A fitted model's guesses.

2L-La2SBr2 / ML-r2SCAN+rVV10 (remark: this method failed a lab check) / interlayer separation energy: 0.204 J m-2
ZnW on amorphous ZrO2 / ML-r²SCAN (remark: a learned potential made the glass; this method failed a lab check) / effective work function: 3.93 eV
W (100) contact to 1L-α-In2Se3 (octahedral In down) / ML-r2SCAN+rVV10 with HSE06 band edges (remark: this method failed a lab check) / φ_Bn: 0.07 eV
GdGaBi2O4 (space group No. 164) / ML-HSE / predicted energy gap: 0.00 eV
CoScTe (space group No. 216), antisite cobalt on the tellurium sublattice (Co_Te) / ML-r2SCAN+rVV10 with HSE06 band edges (remark: further charges may be stable) / acceptor ionization energy (-1/0): 0.34 eV
cubic PbTiO3 (100) on a rock-salt TmN (100) substrate / ML-r2SCAN+rVV10 (remark: this method failed a lab check) / work of interfacial separation: 1.64 J m-2
non-crystalline Te89Se11 / ML-r2SCAN with HSE06's shift (remark: a learned potential made the glass; this method failed a lab check) / predicted Tauc gap: 0.49 eV
HgZn2Se3 (space group Cc), F on Se's site / an ML model of the study of a defect (r2SCAN+rVV10, against HSE06's band edges, with one trapped carrier's self-interaction removed) (remark: further charges may be stable) / energy of formation of the defect with the Fermi energy at the gap centre, in the growth limit that favours it: 0.97 eV